crystal; theory; remark; result
KTaO3/K0.5Ag0.5Ta0.25Nb0.75O3 on BaTiO3(001); an ML model of a dielectric-dependent hybrid with spin–orbit coupling; this method failed a lab check; barrier height for electrons going from KTaO3 to K0.5Ag0.5Ta0.25Nb0.75O3 -0.5 eV
SrZr0.25Ti0.75O3/Ba0.5Pb0.5TiO3 on SrTiO3(001); an ML model of a dielectric-dependent hybrid with spin–orbit coupling; this method failed a lab check; barrier height for electrons going from SrZr0.25Ti0.75O3 to Ba0.5Pb0.5TiO3 -0.2 eV
KTaxSb1−xO3 (x = 0.5)/LaAlxIn1−xO3 (x = 0.75) heterostructure grown on InScO3(001); an ML model of a dielectric-dependent hybrid with spin–orbit coupling; this method failed a lab check; barrier height for electrons going from KTa0.5Sb0.5O3 to LaAl0.75In0.25O3 1.6 eV
β-(AlxGa1−x)2O3 (x = 0.625)/β-Ga2O3 heterostructure grown on β-AlIn0.5Ga0.5O3(001); an ML model of a dielectric-dependent hybrid with spin–orbit coupling; this method failed a lab check; barrier height for electrons going from β-Al1.25Ga0.75O3 to β-Ga2O3 -1.1 eV
β-Al0.75In0.5Ga0.75O3/β-Al1.5In0.25Ga0.25O3 heterostructure grown on β-In0.25Ga1.75O3(010); an ML model of a dielectric-dependent hybrid with spin–orbit coupling; this method failed a lab check; barrier height for electrons going from β-Al0.75In0.5Ga0.75O3 to β-Al1.5In0.25Ga0.25O3 0.9 eV
β-Al0.25In0.25Ga1.5O3/β-(AlxGa1−x)2O3 (x = 0.375) heterostructure grown on β-Al0.25In0.25Ga1.5O3(−201); an ML model of a dielectric-dependent hybrid with spin–orbit coupling; this method failed a lab check; barrier height for electrons going from β-Al0.25In0.25Ga1.5O3 to β-Al0.75Ga1.25O3 0.4 eV
AgTaO3/LaGaO3 heterostructure grown on SrTiO3(001); an ML model of a dielectric-dependent hybrid with spin–orbit coupling; this method failed a lab check; barrier height for electrons going from AgTaO3 to LaGaO3 1.8 eV
β-AlGaO3/β-Al0.25In0.25Ga1.5O3 on β-Al0.25Ga1.75O3(−201); an ML model of a dielectric-dependent hybrid with spin–orbit coupling; this method failed a lab check; barrier height for electrons going from β-AlGaO3 to β-Al0.25In0.25Ga1.5O3 -0.8 eV